Estimates, from a fitted model

For each compound: ML-estimated band gap [eV]; ML-estimated volume per atom [Å³ per atom]; ML-estimated highest zone-centre phonon frequency [cm⁻¹]
In₀.₀₄Sn₀.₉₆O₂ (P4₂/mnm, tetragonal): 3.8 11.86 785
Bi₂Cs₄O₅: 3.0 26.1 588
TmLiSe₂: 2.9 22.7 245
AsS9O: 2.5 24.9 791
AgAl₀.₂₁In₀.₇₉Te₂: 1.2 32.0 281
Ir₀.₉₉Ru₀.₀₁S₂: 0.9 16.55 460
Zn0.81Y0.19O: 3.4 12.69 603
CeCsSe₃: 1.7 33.0 227
LiCs₂Br₆C: 3.8 33.2 675
K2.97H0.03NaS2O8: 7.6 14.50 1231
BiSe₀.₉₅S₀.₀₅Br: 1.6 28.8 218
Ca₃P₂: 1.7 27.0 297
Cd0.91Hg0.09Se (R3m): 1.3 28.2 204
Sr3Si(SbSe4)2: 1.4 27.8 419
Ag₃Sc₂P₃O₁₂: 3.8 12.24 1117
Ge0.7Sn0.3S2: 3.1 25.1 426